Estimates, from a fitted model

Each compound, then its ML-estimated Debye temperature θ_D [K]
niobium lanthanum oxide Nb0.998La0.002O2 = 596
Li-Cd-Sn compound Li2CdSn = 247
K-Bi compound KBi = 127
Re-Nb-Ru compound Re7Nb2.97Ru0.03 = 290
Au-Ir compound AuIr2 = 286
strontium manganese zinc arsenide SrMn9Zn2As8 = 284
K(LiSe)2 = 251
Ta-Zr compound TaZr2 = 163
strontium iron antimonide SrFe2Sb2 = 213
hafnium ruthenium antimonide HfRuSb = 251
thulium copper silicide TmCu4Si = 345
Be3Te3As4 = 278
lanthanum rhodium gallium germanide LaRhGa4Ge2 (P4/mmm) = 292
Ca-Zr-Ga compound CaZrGa3 = 324
Fm-3m TaCNi2 = 336
Zr-Cu-Ag compound ZrCu3.13Ag1.87 = 298
neodymium vanadium antimonide NdVSb3 = 217
praseodymium barium cobalt arsenide Pr0.9Ba0.1Co1.78As2 = 302
YFe4Sb12 = 308
F-43m Nd4CuH = 191
GdHgSi = 241
BaTi0.6Te0.4F6 = 265
lithium cobalt arsenide LiCoAs = 316
Kr0.8Co0.2 = 108
VNiB3 = 851
BaSi2Fe2 = 355
sodium niobium bismuth selenide Na3Nb2BiSe11 = 175
Ti-Be-Fe compound TiBe10.8Fe1.2 = 885
AuTi6Si6 = 556
Ca-Ni-Cu compound CaNi4Cu = 395
H50Mn33In17 = 325
Sr3Sn6BAs7 = 221